# Approximate values from a learned model for possibly hypothetical materials (not simulated directly)

Compound	Theory	Remark	E_form [eV/atom]
a-Si0.87Al0.13O1.07N0.576	ML-r2SCAN	a learned potential made the glass	-2.18
a-As35Sb7Te23Se35	ML-r2SCAN+D3	a learned potential made the glass	0.02
amorphous C73La27 oxynitride with 10% N	ML-r2SCAN	a learned potential made the glass	-2.65
a-Si0.8Ti0.2ON0.667	ML-r2SCAN	a learned potential made the glass	-2.11
amorphous Ga12Si6Sb82	ML-r2SCAN+D3	a learned potential made the glass	-0.05
a-Ga22Si9Sb16S53	ML-r2SCAN+D3	a learned potential made the glass	-0.51
amorphous Sb80Al20 oxynitride with 18% N	ML-r2SCAN	a learned potential made the glass	-1.67
amorphous Sr43Si32Y25 oxide	ML-r2SCAN	a learned potential made the glass	-3.32